crystal; functional; energy per unit interface area [J/m2]
InP(100)–ZrNi2Ga interface; ML-DFT (r2SCAN); -0.13
6H-SiC(000-1)–IrSn interface; ML-DFT (r2SCAN); 1.13
Pt2Sn3 on Si(111); ML-DFT (r2SCAN); 0.39
Si(111)–Ag3Sn interface; ML-DFT (r2SCAN); 0.68
diamond(111)–Pd2As interface; ML-DFT (r2SCAN); 3.75
GaN(000-1)–Sc2Pt interface; ML-DFT (r2SCAN); -0.51
AlN(0001)–Pd5B2 interface; ML-DFT (r2SCAN); 1.87
CdSe(000-1)–AuIn2 interface; ML-DFT (r2SCAN); 0.40
GaN(10-10)–NiGe interface; ML-DFT (r2SCAN); 1.71
Ge(110)–ScRh interface; ML-DFT (r2SCAN); 0.46
CdZnTe2(110)–ZrC interface; ML-DFT (r2SCAN); 0.71
β-Ga2O3(001)–Nb5Si3 interface; ML-DFT (r2SCAN); 0.96